Throughout this document, values are a machine-learned model's estimates of what the named functional would produce, not calculations or measurements. Some random noise has been added.

For the interfacial work of separation of TiSi-ended Ti5Si3(0001) (Mn5Si3 structure) coated with Cu(111), with an amount of C equivalent to 2/3 ML at the boundary (remark: not checked against measurements), estimated r2SCAN yields 2.2 J/m2.
Q: What is the estimated HSE06 binding energy (separated minus paired, all defects neutral) for the Sb-on-Ge substitution and the B_Ge substitutional defect in adjacent positions in the germanium lattice? A: about 1.5 eV.
The estimated r2SCAN value of the bulk-to-interface transfer energy (dopant energy at the best interface site minus that in the semiconductor) for a single Hf interstitial at the buried interface of Sr-covered Si(110) (remark: an idealized interface) is -1.6 eV.
As for the nearest-neighbour pair of one N atom in place of a host Te atom and Ga occupying one Cd site in CdTe (F-43m), the neutral-state binding energy with estimated HSE06 comes out at 1.6 eV.
